Machine-learning estimates, not calculations

3C-SiC (F-43m), S occupying one C site and N at a site normally held by C side by side | estimated HSE06 | binding energy, neutral complex from neutral partners: -0.11 eV
ferroelectric orthorhombic HfO2, interstitial Na with the Hf vacancy as its nearest neighbour | estimated HSE06 | binding energy (positive if they attract) (Fermi level at the conduction band's bottom): 2.01 eV